Estimates, from a fitted model

Columns: ML-estimated band gap [electronvolts]; ML-estimated shear modulus [gigapascals]; ML-estimated enthalpy of formation [eV/atom]; ML-estimated microhardness [gigapascals]; ML-estimated atomic volume [Å³]
GdRb3Cl6, 5.71 8 -2.41 0.64 34
NbCuTe3, 0.32 19 -0.40 2.16 26
Ba2InSbS5, 2.46 21 -1.40 2.01 27
Cu0.68Ag0.3In0.97Cr0.03Te2, 0.91 17 -0.31 1.69 30
Y1.9Lu0.1S3 (P21/m), 2.69 33 -2.38 3.37 23
Cd2GaAgP2Se9, 2.06 16 -0.44 2.46 25
K2SiCo1.6Cu0.4S4, 1.47 15 -0.98 2.62 22
Mn0.07TePb0.93, 0.39 23 -0.36 0.427 33
Ga0.61Sb1.39Te0.15, 0.54 26 -0.19 3.16 29
Na0.864H0.036Zn0.05NbO3, 3.43 50 -2.68 5.7 12.3
GaLu25O39, 5.73 74 -3.84 11.8 13.9
SrPbClF3, 5.30 23 -2.97 1.09 18.1
LaBiTeSeS, 0.24 22 -1.23 1.35 29
Cu6PSe5Cl, 1.71 21 -0.29 1.98 19.3
V1.4P0.6O5, 2.36 39 -2.34 6.4 12.3
Al4SnSe7, 2.94 17 -0.95 2.51 26